Machine-learning estimates, not calculations

R32 Ni3S2(01-12) on Pm-3m Ba3SnO(100) / ML-predicted r2SCAN+rVV10 / work per unit area to separate the interface into two free surfaces 2.07 J/m2
Te(101̄0) on MgI₂(0001) / ML-predicted r2SCAN+rVV10 / work per unit area to separate the interface into two free surfaces 0.18 J/m2